# Neural-network predictions

[ML-r2SCAN+rVV10] Ca3SeF3 (space group R-3), at 300 K: median MFP of heat-carrying phonons = 27.2 nm
[ML-r2SCAN+rVV10] cubic antiperovskite K₃OI, T = 300 K: median MFP of heat-carrying phonons = 4.4 nm
[ML-r2SCAN+U] Sc₂MgPtO₆ (space group P2₁/c, No. 14), T = 300 K: median MFP of heat-carrying phonons = 28.3 nm
[ML-r2SCAN+rVV10] LiTlCe₂S₄ (space group Cmcm, No. 63), T = 300 K: median MFP of heat-carrying phonons = 13.7 nm
[ML-r2SCAN+U] Sr3MgRuO6 (space group C2/c), at 300 K: median MFP of heat-carrying phonons = 30.5 nm
[ML-r2SCAN+rVV10] SrCd₃Bi₈Se₁₆ (space group Fd-3m, No. 227), T = 300 K: median MFP of heat-carrying phonons = 27.0 nm
[ML-r2SCAN meta-GGA] Ag₆Si₂O₇ (space group C2/m, No. 12), T = 300 K: median MFP of heat-carrying phonons = 2.88 nm
[ML-r2SCAN meta-GGA] MgZnGaAsN₂ (space group P2/m, No. 10), T = 300 K: median MFP of heat-carrying phonons = 51 nm
[ML-r2SCAN meta-GGA] CaZnSeS (space group P3m1, No. 156), T = 300 K: median MFP of heat-carrying phonons = 16.9 nm
[ML-r2SCAN+U] GaZrO3 (space group Cmcm), at 300 K: median MFP of heat-carrying phonons = 33.8 nm
[ML-r2SCAN+rVV10] La₂RhP (space group Fm-3m, No. 225), T = 300 K: median MFP of heat-carrying phonons = 8.9 nm
[ML-r2SCAN meta-GGA] LiHfIrSn (space group F-43m, No. 216), T = 300 K: median MFP of heat-carrying phonons = 35.9 nm
[ML-r2SCAN+U] BaP₃O₈ (space group P2₁/m, No. 11), T = 300 K: median MFP of heat-carrying phonons = 5.4 nm
[ML-r2SCAN+rVV10] CaV2O2F8 (space group Cm), at 300 K: median MFP of heat-carrying phonons = 3.8 nm
[ML-r2SCAN meta-GGA] Cu2CdK2S5 (space group Cm), at 300 K: median MFP of heat-carrying phonons = 13.0 nm
[ML-r2SCAN meta-GGA] GeF₄ (space group Fdd2, No. 43), T = 300 K: median MFP of heat-carrying phonons = 4.4 nm
[ML-r2SCAN meta-GGA] Ca5PtSe6 (space group C2/m), at 300 K: median MFP of heat-carrying phonons = 26.5 nm
[ML-r2SCAN meta-GGA] Ga₂Mg₁₁O₁₃ (space group P-3m1, No. 164), T = 300 K: median MFP of heat-carrying phonons = 23.1 nm
[ML-r2SCAN meta-GGA] Sr₃P₄O₁₃ (space group P-1, No. 2), T = 300 K: median MFP of heat-carrying phonons = 3.51 nm
[ML-r2SCAN meta-GGA] La7YO12 (space group I212121), at 300 K: median MFP of heat-carrying phonons = 94 nm
[ML-r2SCAN+rVV10] Al₄SbAs₃ (space group P-43m, No. 215), T = 300 K: median MFP of heat-carrying phonons = 338 nm
[ML-r2SCAN+rVV10] CdIn₄P₄Te (space group R3m, No. 160), T = 300 K: median MFP of heat-carrying phonons = 62 nm
[ML-r2SCAN meta-GGA] Y₃Zn₂CdN₆ (space group P1, No. 1), T = 300 K: median MFP of heat-carrying phonons = 41 nm
[ML-r2SCAN+rVV10] SiAsS (space group Fmm2, No. 42), T = 300 K: median MFP of heat-carrying phonons = 60 nm